Output of a DFT surrogate (not calculations)

ML-r²SCAN with HSE06's shift run on amorphous Nb2O5–P2O5–ZnO (67.6 mol% Nb2O5, 17.6 mol% P2O5, 14.8 mol% ZnO) (remark: a learned potential made the glass; this method failed a lab check) finished: estimated Tauc gap = 4.22 eV
ML-HSE06+SOC run on Zn0.8125Mg0.1875Se0.5625Te0.4375/In0.6875Al0.3125As0.25P0.75 on InP(110) (remark: this method failed a lab check) finished: Ev(first layer) - Ev(second layer) = -0.16 eV